Values estimated by a neural network (not calculations).

[ML-r2SCAN+U] Mn₃Cr₂O₈ [C2/m]: effective mass of a hole (m*h) = 4.0 m_e
[ML-r2SCAN meta-GGA] CeGe₇O₁₆ [P1]: effective mass of a hole (m*h) = 9.9 m_e
[ML-r2SCAN meta-GGA] Sr2Bi2O5 [P21/c]: effective mass of a hole (m*h) = 1.58 m_e
[ML-r2SCAN meta-GGA] Ba2SmV3O11 [P21/c]: effective mass of a hole (m*h) = 11.0 m_e
[ML-r2SCAN+rVV10] Pa3Ta3Br16 [P-42m]: effective mass of a hole (m*h) = 11.6 m_e
[ML-r2SCAN meta-GGA] CaGa2GeO6 [C2/c]: effective mass of a hole (m*h) = 3.3 m_e
[ML-r2SCAN meta-GGA] Rb₂CuIrH₆ [P-3m1]: effective mass of a hole (m*h) = 3.4 m_e
[ML-r2SCAN meta-GGA] Cs4SiTe4 [P-43m]: effective mass of a hole (m*h) = 3.4 m_e
[ML-r2SCAN meta-GGA] K₂ZnSi₈PtO₂₀ [C2]: effective mass of a hole (m*h) = 7.8 m_e
[ML-r2SCAN+rVV10] CsRbSe₃ [Cmc2₁]: effective mass of a hole (m*h) = 3.3 m_e
[ML-r2SCAN+rVV10] Mg5Si15As4P6 [P-4m2]: effective mass of a hole (m*h) = 0.53 m_e
[ML-r2SCAN+rVV10] Ce2Mg3Br28Cl6 [P212121]: effective mass of a hole (m*h) = 9.5 m_e